Machine-learning estimates, not calculations

At the ML-estimated HSE06 level, Bi at a site normally held by Si and the Fe_i defect on neighbouring sites in diamond cubic Si (Fd-3m) (remark: shallow levels aren't counted) shows a +2/+1 level relative to the VBM of 0.33 eV.
At the estimated HSE06 level, the first-neighbour pair formed by Ta substituting for Hf and W on the Hf sublattice in ferroelectric orthorhombic HfO2 (remark: shallow levels aren't counted) shows a transition level above valence band (+2/+1) of 3.32 eV.